Machine-learning estimates for known or invented materials (not calculations)

Calculations on BaGa2O7Sb2 in R32, no. 155 (at a temperature of 300 K) with ML-r2SCAN meta-GGA yield a heat-capacity-weighted anharmonic phonon linewidth as a percentage of frequency of 3.8.